{"compound": "La2RuAgCu", "space_group": "P21/m", "method": "ML-r²SCAN", "universal anisotropy factor A_U": 1.85}
{"compound": "orthorhombic Ba2RhZr10", "space_group": "Pbam", "method": "ML-r²SCAN", "universal anisotropy factor A_U": 0.54}
{"compound": "trigonal CaAl2C2", "space_group": "P-3m1", "method": "ML-r²SCAN", "universal anisotropy factor A_U": 0.075}
{"compound": "orthorhombic Sr2GaZrS5", "space_group": "Cmc21", "method": "ML-r²SCAN", "universal anisotropy factor A_U": 0.58}
{"compound": "monoclinic CaAgScSe3", "space_group": "C2/m", "method": "ML-r²SCAN", "universal anisotropy factor A_U": 0.41}
{"compound": "tetragonal La5Ru2In", "space_group": "I4/mcm", "method": "ML-r²SCAN", "universal anisotropy factor A_U": 0.70}
{"compound": "Ti7Sn4", "space_group": "R-3m", "method": "ML-r²SCAN", "universal anisotropy factor A_U": 1.79}
{"compound": "SnZr2Zn3", "space_group": "P4/mmm", "method": "ML-r²SCAN", "universal anisotropy factor A_U": 1.18}
{"compound": "Pr2Ta2O7Cl2", "space_group": "C2/m", "method": "ML-r²SCAN", "universal anisotropy factor A_U": 0.75}
{"compound": "tetragonal CaRh2GeP", "space_group": "I4mm", "method": "ML-r²SCAN", "universal anisotropy factor A_U": 0.35}
{"compound": "O2ScCu4Ga3", "space_group": "P-4m2", "method": "ML-r²SCAN", "universal anisotropy factor A_U": 0.94}
{"compound": "ZrSe5", "space_group": "Cmcm", "method": "ML-r2SCAN+rVV10", "universal anisotropy factor A_U": 10.6}
{"compound": "orthorhombic LiUO2(ClO3)", "space_group": "Pbcn", "method": "ML-r²SCAN", "universal anisotropy factor A_U": 2.45}
{"compound": "tetragonal InSnPt3", "space_group": "I4/mmm", "method": "ML-r²SCAN", "universal anisotropy factor A_U": 0.85}
{"compound": "rhombohedral CaB9N", "space_group": "R-3m", "method": "ML-r²SCAN", "universal anisotropy factor A_U": 0.276}
{"compound": "HgZnSe2", "space_group": "Pna21", "method": "ML-r2SCAN+rVV10", "universal anisotropy factor A_U": 0.246}
{"compound": "hexagonal W2Mo3Fe", "space_group": "P63/mmc", "method": "ML-r²SCAN", "universal anisotropy factor A_U": 0.123}
{"compound": "orthorhombic Li7GaB2Se9", "space_group": "Imm2", "method": "ML-r²SCAN", "universal anisotropy factor A_U": 0.54}
{"compound": "Sc4Pt2Co3", "space_group": "P-3m1", "method": "ML-r²SCAN", "universal anisotropy factor A_U": 0.56}
{"compound": "tetragonal BaRuAg2Ga", "space_group": "P4/mmm", "method": "ML-r²SCAN", "universal anisotropy factor A_U": 6.1}
{"compound": "triclinic BBaF6", "space_group": "P1", "method": "ML-r2SCAN+U", "universal anisotropy factor A_U": 3.7}
{"compound": "Li9ZrNb3NiB25", "space_group": "P4/mmm", "method": "ML-r²SCAN", "universal anisotropy factor A_U": 0.92}
{"compound": "cubic CaY2Te4", "space_group": "Fd-3m", "method": "ML-r²SCAN", "universal anisotropy factor A_U": 1.90}
{"compound": "monoclinic MgCo3AlO8", "space_group": "C2/m", "method": "ML-r2SCAN+U", "universal anisotropy factor A_U": 1.34}
{"compound": "monoclinic CuBiAu2O8", "space_group": "C2/c", "method": "ML-r²SCAN", "universal anisotropy factor A_U": 1.71}
{"compound": "hexagonal YRh3B", "space_group": "P-6m2", "method": "ML-r²SCAN", "universal anisotropy factor A_U": 0.273}
{"compound": "rhombohedral Dy2Co7B3", "space_group": "R3", "method": "ML-r²SCAN", "universal anisotropy factor A_U": 0.125}
{"compound": "La5Au4Zn", "space_group": "P4/mmm", "method": "ML-r²SCAN", "universal anisotropy factor A_U": 0.101}
{"compound": "hexagonal AgPdSi", "space_group": "P-62m", "method": "ML-r²SCAN", "universal anisotropy factor A_U": 0.85}
{"compound": "Ta4Ni3", "space_group": "P6/mmm", "method": "ML-r²SCAN", "universal anisotropy factor A_U": 0.128}
{"compound": "tetragonal BaPd5Rh2", "space_group": "P-4m2", "method": "ML-r²SCAN", "universal anisotropy factor A_U": 0.61}
{"compound": "rhombohedral Ce6GaS12", "space_group": "R-3", "method": "ML-r2SCAN+rVV10", "universal anisotropy factor A_U": 0.37}